# Properties predicted by machine learning for known or invented materials (not calculations)

When a (001) slab of HgMn3 (space group Imma) is calculated with ML-PBEsol, the γ_surf is 1.6 J/m2. When a (31-1) slab of MnSe3Zn2 (space group Cc) is calculated with ML-r2SCAN, the γ_surf is 0.5 J/m2. When the interface of InAs with In0.1875Al0.8125As0.125Sb0.875 grown on GaSb(110) is calculated with ML-HSE06 + spin-orbit coupling (remark: this method failed a lab check), the band offset VBM(InAs) − VBM(In0.1875Al0.8125As0.125Sb0.875) is -0.3 eV. When Na6BaI8 (space group Fm-3m) is calculated with ML-r2SCAN, the average electron effective mass is 0.4 m_e. When glassy silicon bismuth oxide (Bi/(Si+Bi) = 0.26) is calculated with ML-r2SCAN+rVV10 (remark: a learned potential made the glass), the volumetric mass density is 4.0 g/cm³. When MnCO3 (manganous carbonate) (space group R-3m) is calculated with ML-r2SCAN+rVV10 (remark: without LO-TO splitting), the ω_max(Γ) is 1511 cm-1. When Cu(001) on ZrO2(101) (tetragonal zirconia structure) is calculated with ML-r2SCAN+rVV10 with HSE06 band edges, the Ec − EF at the interface is 1.6 eV. We ran ML-r2SCAN on the (010) surface of Zr2IrZn (space group Amm2) and found that its γ_surf is 1.7 J/m2. When the (010) surface of V13Re2 (space group P-1) is calculated with ML-r2SCAN, the electron work function is 4.7 eV. We ran ML-r2SCAN on As2O9Zr2 (space group Cmce) and found that its static dielectric constant κ is 12. When Fe3O8Ru2 (space group P21/c) is calculated with ML-r2SCAN+U and HSE06, the static dielectric constant κ is 23. When O vacancy in LaInO3 (space group Pnma) is calculated with ML-r2SCAN with HSE06 band edges (remark: further charges may be stable), the (+/0) defect level above the top of the valence band is 2.9 eV.